Estimates, from a fitted model

For each compound: ML-estimated Debye temperature [K]; ML-estimated bulk modulus K [GPa]; ML-estimated volume per atom [Å³]
BaNiP: 270, 73, 22.3
Al2H3O: 590, 37, 11.07
Ba0.68Ni0.17As12Ir4: 300, 140, 18.96
cubic Zr0.4Cr2.6 [No. 227]: 470, 180, 13.31
Mn3Sr2P2O2: 310, 70, 16.73
FeLiO6Se2: 340, 43, 13.04
CoFe2: 470, 170, 11.74
Mn0.9Mg0.1Ni1.75Sb: 260, 130, 14.16
CaAu0.4Cu0.6As: 270, 64, 20.7
Ca2GdPO6: 490, 120, 12.67
Ga0.8Al0.2Te1.6: 200, 31, 31.4
orthorhombic CaMg2S3 [No. 62]: 470, 68, 19.61
GdB2Rh2C: 380, 190, 12.30
Nb0.7Ti0.3: 260, 150, 17.92
Li4SiPd3: 280, 74, 13.96
BaPdP3: 300, 68, 21.3